Values estimated by a neural network.

Task: estimate the ML-r²SCAN+rVV10 with HSE06 band edges result for Fm-3m Cu(111) on I41/a CaWO4(001) (remark: this method failed a lab check).
Answer: electron barrier 1.03 eV

Q: What does ML-r²SCAN with hybrid band edges give for an amorphous Mg0.7Hf0.3O1.3/Ge7Sn gate stack (remark: a learned potential made the glass; this method failed a lab check)?
A: The electron barrier is 3.11 eV.

Task: estimate the ML-r²SCAN+U result for NiW2O7 in C2/m.
Answer: bulk modulus 120 GPa

Q: What does an ML model of a learned potential give for non-crystalline Si0.91Ta0.09O1.56N0.32?
A: The density is 2.88 g/cm³.